Machine-learning estimates, not calculations

ML-predicted r2SCAN+rVV10 predicts that hexagonal LiO (10-12) covered by orthorhombic perovskite NdScO3 (100) has a work of separation of 1.69 J/m². ML-predicted r2SCAN+rVV10 predicts that tetragonal Cu2CdSiTe4 (001) covered by hexagonal AuSn (10-10) (remark: this method failed a lab check: work of separation) has a work of separation of 0.65 J/m². ML-predicted r2SCAN+rVV10 gives Rh(111) on Sr-ended SrZrO3(010) (orthorhombic perovskite structure) (remark: this method failed a lab check: a work of adhesion's change between two substrates) a work of separation of 1.22 J/m². ML-predicted r2SCAN+rVV10 gives tetragonal PdHg (111) covered by CsCl-type HoMg (100) a work of separation of 3.36 J/m². ML-predicted r2SCAN+rVV10 predicts that L12 TmIn3 (100) covered by tetragonal ZrAl3 (001) has a work of separation of 2.17 J/m². ML-predicted r2SCAN+rVV10 predicts that cubic ScAl3 (111) covered by cubic YSe (100) has a work of separation of 1.4 J/m². ML-predicted r2SCAN+rVV10 predicts that P6/mmm LaGa2(0001) on F-43m ZnS(111)B (remark: this method failed a lab check: work of separation) has a work of separation of 2.14 J/m². ML-predicted r2SCAN+rVV10 gives fcc Cu (100) covered by tetragonal Sn (110) a work of separation of 2.13 J/m². ML-predicted r2SCAN+rVV10 predicts that MAX-phase V2GaC (0001) covered by monoclinic NbSe3 (001) has a work of separation of 3.27 J/m². ML-predicted r2SCAN+rVV10 gives Fm-3m Ag(110) on Pm-3n V3Sb(110) a work of separation of 3.53 J/m². ML-predicted r2SCAN+rVV10 gives cubic ScNiSb (110) covered by tetragonal CuInSe2 (101) a work of separation of 1.3 J/m². ML-predicted r2SCAN+rVV10 gives rhombohedral Ni3S2 (21-31) covered by body-centered cubic V (100) a work of separation of 4.15 J/m². ML-predicted r2SCAN+rVV10 predicts that P42/mnm RuO2(100) on Im-3m Mo(100) has a work of separation of 4.19 J/m². ML-predicted r2SCAN+rVV10 predicts that an Os (0001)/rhombohedral MoB2-structured MoB2 (10−14) stack (remark: this method has passed no lab check, and failed one on pairs that react) has a work of separation of 4.42 J/m². ML-predicted r2SCAN+rVV10 gives cubic CdTe (100) covered by cubic LaSb (100) (remark: this method failed a lab check: work of separation) a work of separation of 0.86 J/m². ML-predicted r2SCAN+rVV10 gives tetragonal MoSi2 (101) covered by cubic Ir (111) a work of separation of 4.84 J/m².